Surrogate-model predictions

We ran ML-HSE06 on a complex of a single Be atom replacing Ti and Fe at a site normally held by Ti at nearest-neighbour separation in anatase TiO2 (remark: shallow levels aren't counted) and found that its ε(0/-1) above the valence band maximum is 1.34 eV.
We ran ML-predicted HSE06 on an extra H atom between lattice sites directly beside substitutional B on the Hf site in monoclinic HfO2 (remark: shallow levels aren't counted) and found that its (+1/0) level measured from the valence band maximum is 0.64 eV.
We ran surrogate HSE06 on a C_Si substitution paired with a selenium atom occupying a germanium site in SiGe, ordered as zinc blende (the real alloy is random) (remark: shallow levels aren't counted) and found that its +2/+1 level relative to the VBM is 0.1 eV.
When the first-neighbour pair formed by one Si atom in place of a host Al atom and the Sc-on-Al substitution in θ-Al2O3 is calculated with surrogate HSE06 (remark: shallow levels aren't counted), the +1/-1 thermodynamic level (from VBM) is 5.91 eV.
We ran surrogate HSE06 on the W_Si-V_Si complex in 4H-SiC (remark: shallow levels aren't counted) and found that its -1/-2 charge-state transition energy above the VBM is 2.27 eV.
We ran ML-estimated HSE06 on Mo on W's site next to Y on W's site in bulk 2H-WS2 (remark: shallow levels aren't counted) and found that its 0/-1 ionization level above the VBM is 0.24 eV.
We ran estimated HSE06 on C on the Mg site next to Sr at a Mg site in rock-salt MgO (remark: shallow levels aren't counted) and found that its -2/-3 level, VBM-referenced is 6.19 eV.
We ran ML-HSE06 on an As atom occupying a Ga site paired with Ca at a Ga site in beta-Ga2O3 [C2/m] (remark: shallow levels aren't counted) and found that its position of the +2/+1 level above the VBM is 0.24 eV.